Predictions of a model fitted to DFT for possibly hypothetical materials

## amorphous AlTaLaO$_x$ (Al:Ta:La = 53:27:20)
an ML model of a learned potential results
volumetric mass density: 5.45 g/cm^3

## amorphous As61Ga10S22Se7
an ML model of a learned potential results
volumetric mass density: 4.15 g/cm^3

## amorphous Ge–Sb–Se (19 at.% Ge, 13 at.% Sb and 68 at.% Se)
an ML model of a learned potential results
volumetric mass density: 4.36 g/cm^3

## amorphous Si–As–Te (12 at.% Si, 36 at.% As and 52 at.% Te)
an ML model of a learned potential results
volumetric mass density: 4.91 g/cm^3

## amorphous Si-Al-Ti-O-N (cation ratio Si:Al:Ti = 65:29:6, N/(N+O) = 0.35)
an ML model of a learned potential results
volumetric mass density: 2.74 g/cm^3

## amorphous Si41Se59
an ML model of a learned potential results
volumetric mass density: 3.06 g/cm^3

## amorphous As28Ge16Te44Se12
an ML model of a learned potential results
volumetric mass density: 5.00 g/cm^3

## amorphous As49Sc44La7 oxide
an ML model of a learned potential results
volumetric mass density: 4.06 g/cm^3